- Sc2SnSe in P63/mmc: ML-r²SCAN absorption cross section per particle volume (C_abs/V) for a small sphere immersed in water, 400 to 700 nm 20 μm²/μm³
- Sr4CaGa13Te4Pd6 in P-3m1: ML-r²SCAN absorption cross section per particle volume (C_abs/V) for a small sphere immersed in water, 400 to 700 nm 18 μm²/μm³
- CoNi9 in Cmcm: ML-r²SCAN absorption cross section per particle volume (C_abs/V) for a small sphere immersed in water, 400 to 700 nm 13 μm²/μm³
- Zr3Co2Ge4 in C2/m: ML-r²SCAN absorption cross section per particle volume (C_abs/V) for a small sphere immersed in water, 400 to 700 nm 12 μm²/μm³
- CaIr6SiAs3 in P-6m2: ML-r²SCAN absorption cross section per particle volume (C_abs/V) for a small sphere immersed in water, 400 to 700 nm 10 μm²/μm³
- Ca3Ir6Pd5 in Immm: ML-r²SCAN absorption cross section per particle volume (C_abs/V) for a small sphere immersed in water, 400 to 700 nm 15 μm²/μm³
- In3GaCN in P-3m1: ML-r²SCAN absorption cross section per particle volume (C_abs/V) for a small sphere immersed in water, 400 to 700 nm 13 μm²/μm³
- Mg2Fe3Cu in R-3m: ML-r²SCAN absorption cross section per particle volume (C_abs/V) for a small sphere immersed in water, 400 to 700 nm 19 μm²/μm³
- ZrNbCuS in P-6m2: ML-r²SCAN absorption cross section per particle volume (C_abs/V) for a small sphere immersed in water, 400 to 700 nm 14 μm²/μm³
- Ba4AgGe in P4/mmm: ML-r2SCAN+rVV10 absorption cross section per particle volume (C_abs/V) for a small sphere immersed in water, 400 to 700 nm 26 μm²/μm³
- CuCa3Se8 in C2/m: ML-r²SCAN absorption cross section per particle volume (C_abs/V) for a small sphere immersed in water, 400 to 700 nm 22 μm²/μm³
- Zr2GaGeIrRh in Pmm2: ML-r²SCAN absorption cross section per particle volume (C_abs/V) for a small sphere immersed in water, 400 to 700 nm 11 μm²/μm³
- CaY3SnAu4 in Amm2: ML-r²SCAN absorption cross section per particle volume (C_abs/V) for a small sphere immersed in water, 400 to 700 nm 22 μm²/μm³
- AgPtTe4 in C2/m: ML-r²SCAN absorption cross section per particle volume (C_abs/V) for a small sphere immersed in water, 400 to 700 nm 16 μm²/μm³
- Ca2Mg5Al5Zn4 in Fm-3m: ML-r²SCAN absorption cross section per particle volume (C_abs/V) for a small sphere immersed in water, 400 to 700 nm 9 μm²/μm³
- CaIn2Zn3 in P6/mmm: ML-r²SCAN absorption cross section per particle volume (C_abs/V) for a small sphere immersed in water, 400 to 700 nm 11 μm²/μm³